Properties predicted by machine learning for materials that may not exist (not first-principles results):

[ML-DFT-r2SCAN] LaSrBiO2 (lanthanum strontium bismuth oxide) (I4mm): wavelength of the dip in reflectivity = 513 nm
[ML-DFT-r2SCAN] Bi2Y13As5S7 (Cm): wavelength of the dip in reflectivity = 668 nm
[ML-DFT-r2SCAN] intermetallic PrMg16Cu6Pd (I4/mmm): wavelength of the dip in reflectivity = 502 nm
[ML-DFT-r2SCAN] intermetallic Sr2Au3Zn6 (P-62m): wavelength of the dip in reflectivity = 598 nm
[ML-DFT-r2SCAN] intermetallic AcYAuHf (P4mm): wavelength of the dip in reflectivity = 562 nm
[ML-DFT-r2SCAN] intermetallic PdInSn (F-43m): wavelength of the dip in reflectivity = 714 nm
[ML-DFT-r2SCAN] Sc3Si3NbN8 (R-3m): wavelength of the dip in reflectivity = 656 nm
[ML-DFT-r2SCAN] intermetallic Y2InGa4 (Cmcm): wavelength of the dip in reflectivity = 512 nm
[ML-DFT-r2SCAN] intermetallic La3HfCo4Pt2 (R3m): wavelength of the dip in reflectivity = 515 nm
[ML-DFT-r2SCAN] Y2PtCuAl4 (Amm2): wavelength of the dip in reflectivity = 463 nm
[ML-DFT-r2SCAN] intermetallic Ca2MgRh3Ga4 (P-4m2): wavelength of the dip in reflectivity = 475 nm
[ML-DFT-r2SCAN] intermetallic Ti3Cu2Al4 (C2/m): wavelength of the dip in reflectivity = 443 nm